Surrogate-model predictions

{"compound": "ZnTe", "space_group": "F-43m", "system": "Nb on Zn's site next to interstitial N", "method": "ML-predicted hybrid DFT (HSE06)", "remark": "shallow levels aren't counted", "transition level ε(0/-) measured from the VBM [eV]": 1.74}
{"compound": "4H-SiC", "system": "complex formed by a Be atom occupying a C lattice site and a Pt atom occupying a Si lattice site", "method": "ML-estimated hybrid DFT (HSE06)", "remark": "shallow levels aren't counted", "transition level ε(-/2-) measured from the VBM [eV]": 1.98}